Estimated by a model fitted to DFT

At the ML-estimated HSE06 level, an extra O atom between lattice sites and Mg at a site normally held by In on neighbouring sites in bixbyite In2O3 in Ia-3 shows a neutral binding energy of 1.4 eV.
At the surrogate HSE06 level, one Hf atom in place of a host Ga atom next to the F_i defect in monoclinic Ga2O3 shows a Fermi-level-dependent binding energy at the host's own trapped hole's level of 0.09 eV.
According to ML-predicted HSE06, C replacing an Al atom next to Ga in place of one N atom in wurtzite AlN in P63mc has a binding energy, neutral complex from neutral partners of 4.03 eV.
At the ML-estimated HSE06 level, a F_N substitution next to I at a N site in wurtzite GaN shows a binding energy of the pair in charge state +2 of 1 eV.
At the ML-predicted HSE06 level, the As_B-Sc_B pair in zinc-blende BAs shows a neutral-state association energy of 0.12 eV.
According to ML-estimated HSE06, a single Na atom replacing Zr as a nearest neighbour of the Cd_Hf substitutional defect in Hf0.5Zr0.5O2 in hafnia's polar orthorhombic form, with Hf and Zr in alternate (001) planes has a charge-conserving binding energy for Cd_Hf(-2) + Na_Zr(-3) → Cd_Hf–Na_Zr(-5) of -0.74 eV.
At the ML-estimated hybrid DFT (HSE06) level, a vanadium interstitial defect adjacent to a hydrogen interstitial defect in 4H-SiC in P6₃mc shows a binding energy (positive if they attract) (H_i(+1) + vanadium_i(+1) → H_i–vanadium_i(+2)) of 1.26 eV.
At the ML-predicted HSE06 level, one Zn atom in place of a host Ge atom adjacent to one Be atom in an interstitial position in germanium shows a binding energy with pair and constituents neutral of 2.35 eV.
According to estimated HSE06, a complex of Al at a Ti site and Te at an O site in rutile TiO2 has a charge-conserving binding energy for Al_Ti(0) + Te_O(+6) → Al_Ti–Te_O(+6) of 1.12 eV.
At the estimated HSE06 level, substitutional Y on the Hf site paired with the O_i defect at nearest-neighbour distance in monoclinic HfO2 shows a complex binding energy with E_F at the conduction band's bottom of -0.07 eV.
At the estimated HSE06 level, a nearest-neighbor pair of an oxygen atom at an interstitial site and lanthanum at a zirconium site in monoclinic ZrO2 shows a binding energy (positive if they attract) (La_Zr(0) + O_i(+2) → La_Zr–O_i(+2)) of 0.95 eV.
At the surrogate HSE06 level, a single Si vacancy and Au on the Si sublattice side by side in zinc-blende SiGe in F-43m (an ordered alloy) shows a binding energy (positive if they attract) (Fermi level at the conduction band's bottom) of -0.06 eV.
At the ML-estimated HSE06 level, the nearest-neighbour configuration of interstitial H and C at an interstitial site in Cu2O in Pn-3m shows a binding energy for C_i(+1) + H_i(0) → C_i–H_i(+1) of 1.84 eV.
According to surrogate HSE06, Sr on the Mo sublattice adjacent to one Mn atom in an interstitial position in 2H-MoS2 in P63/mmc has a binding energy (positive if they attract) (Fermi level at the valence band's top) of 1.15 eV.
At the ML-estimated HSE06 level, the Mg_Al-Mo_Al pair in α-Al2O3 shows a E_B (neutral) of 4.24 eV.
According to ML-estimated HSE06, a complex of interstitial Cr and a Fe interstitial in silicon has an energy released by the reaction Cr_i(+1) + Fe_i(+1) → Cr_i–Fe_i(+2) of 0.14 eV.
At the surrogate HSE06 level, a nearest-neighbor pair of Y in place of one Ce atom and Mg replacing a Ce atom in fluorite CeO2 shows a binding energy associated with Mg_Ce(+1) + Y_Ce(-1) → Mg_Ce–Y_Ce(0) of 0.77 eV.
At the surrogate HSE06 level, a nearest-neighbor pair of a B vacancy and Br substituting for N in cubic BN shows a pair binding energy at total charge 0 of 5.82 eV.
At the estimated HSE06 level, Br on O's site next to interstitial O in hexagonal La2O3 shows a pair binding energy at total charge +4 of 0 eV.
At the surrogate HSE06 level, the nearest-neighbour pair of a single Be atom replacing In and one Si atom in place of a host P atom in zinc-blende InP shows a binding energy when E_F lies at mid-gap of -0.32 eV.
According to estimated HSE06, one Na atom in an interstitial position next to one C atom in place of a host O atom in rutile SnO2 has a Fermi-level-dependent binding energy at mid-gap of -0.59 eV.
According to surrogate HSE06, the As_O-Sc_Ge pair in alpha-quartz GeO2 has a binding energy for As_O(0) + Sc_Ge(-1) → As_O–Sc_Ge(-1) of 0.4 eV.
At the ML-estimated HSE06 level, a Si atom occupying a Zn site beside Li on the Ga site in InGaZnO4 in P2/m (an ordered alloy) shows a binding energy for E_F pinned at the valence band's top of 0.16 eV.
According to ML-estimated HSE06, the K_Si-Be_i complex in α-quartz SiO2 has a binding energy (positive if they attract) (K_Si(-1) + Be_i(+2) → K_Si–Be_i(+1)) of 4.34 eV.